crystal, symmetry, case, method, remark, donor level (+/0) above E_v [eV]
CuInSeS, #9, hydrogen interstitial defect (Hᵢ), ML-DFT-HSE06, further charges may be stable, 0.99
RbPuGeTe₃, #11, substitutional barium impurity at the rubidium site (BaRb), ML-r2SCAN with HSE06 band edges, further charges may be stable, 1.09
Ag₆SnWSe₈, #216, tungsten antisite on the tin site (WSn), ML-DFT-HSE06, further charges may be stable, 0.58
RbC4N5, P21/c, S on N's site, ML-DD-RSH-CAM, further charges may be stable, 4.06
MgAl4As4S, R3m, Mg on S's site, ML-DD-RSH-CAM, further charges may be stable, 1.68
Fe₂HgGeS₄, #121, hydrogen interstitial defect (Hᵢ), ML-DFT-HSE06, further charges may be stable, 1.10
inverse perovskite Sr₃GeO, #62, strontium interstitial (Srᵢ), ML-r2SCAN with HSE06 band edges, further charges may be stable, 0.68
Mg₂BeO₃, #65, oxygen vacancy (VO), ML-r2SCAN with HSE06 band edges, further charges may be stable, 3.91
Ca3BiN, Pm-3m, C on N's site, ML-r2SCAN with HSE06 band edges, further charges may be stable, 0.05
Ga3AlP4, P-43m, Si on Ga's site, ML-r2SCAN with HSE06 band edges, further charges may be stable, 2.24
Ge₃N₄, #176, substitutional platinum impurity at the nitrogen site (PtN), ML-r2SCAN with HSE06 band edges, further charges may be stable, 2.23
Ga2GeO5, P6/m, interstitial O, ML-r2SCAN with HSE06 band edges, further charges may be stable, 1.66
Mg₃SeO₆, #148, magnesium interstitial (Mgᵢ), ML-DFT-HSE06, further charges may be stable, 3.76
MgSe, #225, substitutional bromine impurity at the selenium site (BrSe), ML-DFT-HSE06, further charges may be stable, 2.64
CaNiO₂, #63, oxygen vacancy (VO), ML-DFT-HSE06, further charges may be stable, 1.23
Sc7CrV8O32, C2, interstitial H, ML-r2SCAN with HSE06 band edges, further charges may be stable, 2.46